Surrogate-model predictions

zinc-blende GaAs, Ge-on-Ga substitution and substitutional N on the As site side by side; surrogate HSE06 (remark: shallow levels aren't counted); location of ε(+1/0) above the valence band edge 1.09 eV
alpha-Al2O3, Co atom at an interstitial site beside N replacing an O atom; ML-HSE06; binding energy (positive if they attract) (between neutral defects) 4.78 eV
anatase TiO2 [I41/amd], phosphorus on the oxygen site paired with a beryllium interstitial; ML-HSE06; pair binding energy at total charge +7 -0.74 eV
tetragonal ZrO2, diffusing W interstitials in the +2 charge state; ML-predicted r2SCAN; migration barrier 2.23 eV
HfO2 [Pca21], nearest-neighbour configuration of Al at a site normally held by Hf and substitutional Cd on the Hf site; ML-estimated HSE06; fixed-charge binding energy for Al_Hf(0) + Cd_Hf(0) → Al_Hf–Cd_Hf(0) 1.16 eV
zinc-blende InP, complex of chlorine replacing a phosphorus atom and selenium replacing a phosphorus atom; ML-estimated HSE06; binding energy with pair and constituents neutral 0.16 eV
B4 ZnO, Mg_Zn-F_i pair; ML-estimated HSE06 (remark: shallow levels aren't counted); CBM-referenced depth of ε(0/-1) 1.92 eV
ZnS [F-43m], W migration by the vacancy mechanism, zinc-blende, on Zn's site, paired with a vacancy of Zn, charge -2; ML-r2SCAN; migration energy 1.85 eV
zircon-type HfSiO4, Ti replacing a Hf atom beside a Ga_O substitution; ML-estimated HSE06; pair binding energy for a Fermi level at the conduction band's bottom -1.18 eV
crystalline InGaZnO4, with Ga and Zn ordered in rows, O_In-Sc_Ga pair; estimated HSE06; binding energy of the complex formed via O_In(-1) + Sc_Ga(0) → O_In–Sc_Ga(-1) 0.49 eV
rock-salt MgO, Ni interstitial as a nearest neighbour of Sc at a site normally held by Mg; estimated HSE06; charge-conserving binding energy for Sc_Mg(+1) + Ni_i(+1) → Sc_Mg–Ni_i(+2) -0.46 eV
α-quartz SiO2 [P3221], substitutional B on the Si sublattice paired with Sb in place of one Si atom; surrogate HSE06; defect-pair binding energy for B_Si(0) + Sb_Si(+1) → B_Si–Sb_Si(+1) 0.4 eV
4H-SiC, Sn occupying one Si site and the Ga_Si substitutional defect on neighbouring sites; ML-estimated HSE06; energy gain upon Ga_Si(-1) + Sn_Si(0) → Ga_Si–Sn_Si(-1) -0.06 eV
ZrSiO4 [I41/amd], Sb interstitial carrying total charge 0, zircon-type; ML-HSE06; diffusion barrier 0.49 eV
quartz-type GeO2, Be_Ge-C_Ge complex; ML-predicted HSE06; binding energy with pair and constituents neutral 0.86 eV
cuprite Cu2O, diffusing Ti interstitials in the +1 charge state; ML-predicted HSE06; long-range migration barrier 0.71 eV
wurtzite GaN, N interstitial beside Cd replacing a Ga atom; ML-estimated HSE06; pair binding energy at total charge +2 1.79 eV
bulk 2H-MoS2, substitutional Ba on the Mo sublattice paired with Fe on the Mo site; estimated HSE06; association energy for Ba_Mo(-1) + Fe_Mo(0) → Ba_Mo–Fe_Mo(-1) 0.28 eV
zinc-blende ZnSe, Sr_Zn with a neighbouring V_Zn with charge -2; ML-HSE06; migration energy 1.84 eV
C (carbon) [Fd3̄m], defect pair of a substitutional vanadium dopant and a substitutional Ge dopant; ML-predicted HSE06; E_bind (energy cost of separating the pair) for E_F at the CBM -0.97 eV
Hf0.5Zr0.5O2 in hafnia's polar orthorhombic form, with Hf and Zr in alternate (001) planes, Ca on Hf's site next to Ti on Hf's site; estimated HSE06; binding energy (positive if they attract) (Ca_Hf(0) + Ti_Hf(+1) → Ca_Hf–Ti_Hf(+1)) 0.5 eV
β-Ga2O3, F_O-La_Ga complex; estimated HSE06; pair binding energy for a Fermi level at the host's own trapped hole's level -0.05 eV
bixbyite In2O3, diffusing N interstitials, q = +1; surrogate HSE06; long-range migration barrier 1.9 eV
ZnTe [F-43m], Sn at a site normally held by Zn next to an extra F atom between lattice sites; ML-estimated HSE06; binding energy (positive if they attract) (Sn_Zn(+2) + F_i(-1) → Sn_Zn–F_i(+1)) 0.8 eV
zinc-blende GaP, Cd on Ga's site next to K on Ga's site; surrogate HSE06; binding energy (positive if they attract) (Fermi level at the valence band's top) 0.48 eV
CaF2 [Fm-3m], Mo on interstitial sites [0], fluorite-type; ML-predicted r2SCAN; diffusion barrier 1.28 eV
germanium, one Al atom in place of a host Ge atom adjacent to Zn on the Ge sublattice; surrogate HSE06 (remark: shallow levels aren't counted); ε(-2/-3) − E_V 0.52 eV
cubic Sc2O3 [Ia-3], S on O's site next to interstitial Li; ML-estimated HSE06; complex binding energy for total charge +3 -0.25 eV
alpha-BeO, Be_O-Hf_Be pair; estimated HSE06 (remark: shallow levels aren't counted); E(-2/-3) − E_VBM 8.4 eV
Y2O3, interstitial Ti atoms [0], bixbyite; ML-r2SCAN; hopping barrier for long-range diffusion 1.57 eV
litharge-type SnO, In_Sn substitution next to S replacing an O atom; ML-HSE06; binding energy for E_F pinned at the conduction band's bottom 0.01 eV
bulk hexagonal BN, P_B-Ti_B pair; ML-predicted HSE06; neutral-state association energy 1.09 eV